Estimated by a model fitted to DFT

Formula, Space group, Case, Functional, Migration barrier [eV]
GeO2, P42/mnm, "Be migration by the vacancy mechanism, rutile, on Ge's site, paired with a vacancy of Ge, charge -6", estimated r2SCAN meta-GGA, 2.22